Estimates from a network trained on simulations for materials that may not exist:

1. KRbAgP (P21/m): ML-r2SCAN+rVV10 mh* 3.5 m_0
2. As(0001)/1L-GaS: ML-r2SCAN+rVV10 with HSE06 band edges (remark: this method failed a lab check) n-type SBH 0.76 eV
3. BiV₃Se₄ (I4̄2m), single Bi ↔ V site swap, charge: 0: ML-DFT-r2SCAN defect formation energy E_form of a closely spaced antisite pair 2.14 eV
4. Ta(110)/SnO₂(101): ML-r2SCAN+rVV10 with HSE06 band edges n-type SBH -0.31 eV
5. glassy Nb₀.₅Hf₀.₅O₂.₂₅: ML-r2SCAN with HSE06's shift (remark: a learned potential made the glass; this method failed a lab check) estimated optical band gap (Tauc) 4.29 eV
6. thorium (P6₃/mmc), Nb as a dilute alloying solute: ML-DFT-r2SCAN dissolution energy from the elemental solute 0.68 eV
7. CaLaNi₂In₄ (Amm2): ML-DFT-r2SCAN estimated band gap Eg 0.00 eV
8. CuScO2 (R-3m), (01-12) surface: ML-r2SCAN+rVV10 ionization potential 4.81 eV
9. Be(SH)2 (P212121): ML-DFT-r2SCAN electronic part of the relative permittivity (εel) 3.71
10. strontium selenite (Pnma): ML-DFT-HSE06 estimated band gap Eg 5.55 eV
11. Ac₂(KF₄)F₃ (R3̄m): ML-HSE06+D3 enthalpy of formation -3.92 eV atom⁻¹
12. Au(100)/1L-WSSe (Se side down): ML-r2SCAN+rVV10 with HSE06 band edges (remark: this method failed a lab check) n-type SBH 1.14 eV
13. FrCu2ICl2 (P21/m): ML-r2SCAN+rVV10 enthalpy of formation -1.06 eV atom⁻¹
14. CaSn₂O₅ (P1̄), substitutional Pr impurity at the Ca site (Pr_Ca): ML-DD-RSH-CAM (remark: further charges may be stable; 4f levels left out) (0/+) level relative to the valence band maximum 4.87 eV
15. crystalline PtAlN₂ on top of SiO₂: ML-DFT-r2SCAN (remark: a learned potential made the glass) unrelaxed work of separation 1.14 J/m^2
16. In₂O(PO₄) (P1̄), H interstitial defect (Hᵢ): ML-DFT-HSE06 (remark: further charges may be stable) (0/+) level relative to the valence band maximum 3.15 eV
17. Cr(110) on SiC(11−20) (4H structure): ML-r2SCAN+rVV10 with HSE06 band edges n-type SBH 1.35 eV
18. glassy Si₀.₅₂Nb₀.₂₈Zr₀.₂O₂.₁₄: ML-r2SCAN+rVV10 (remark: a learned potential made the glass) energy of formation ΔEf -3.03 eV atom⁻¹
19. β-ScGaO₃/β-Al₁.₂₅In₀.₅Ga₀.₂₅O₃ heterojunction on a (010) β-Al₀.₇₅In₀.₅Ga₀.₇₅O₃ substrate: an ML model of a dielectric-dependent hybrid+SOC (remark: this method failed a lab check) valence-band offset (first layer minus the second layer) 0.32 eV
20. amorphous Si54Sr38Y8 oxide: an ML model of a learned potential mass density (ρ) 3.48 g cm⁻³
21. K₃CuSbGe₃ (Pmn2₁): ML-DFT-r2SCAN bulk modulus 20.3 GPa
22. glassy Si₀.₄₁In₀.₃Ta₀.₂₉O₁.₉₉₅: ML-DFT-r2SCAN (remark: a learned potential made the glass) total dielectric constant (electronic + ionic) 10.2
23. HfGeS₃ (Cmc2₁): ML-HSE06, on the structure from r2SCAN+rVV10 high-frequency dielectric constant (HSE06) 7.90
24. rubidium bromide (Fm3̄m): ML-DD-r2SCANH with spin-orbit coupling estimated band gap Eg 7.66 eV